compound, space group, case, functional, remark, ionization potential (IP) [eV]
Zn11Rb8GeS16, C2, (130) surface, ML-r2SCAN meta-GGA, -, 4.01
CaNa2Cl4, Pbam, (100) surface, ML-r2SCAN meta-GGA, -, 7.46
BaNd2ZnSe5, Pna21, (120) surface, ML-r2SCAN meta-GGA, 4f levels left out, 5.11
CeSiO4, I41/amd, (210) surface, ML-r2SCAN meta-GGA, -, 7.16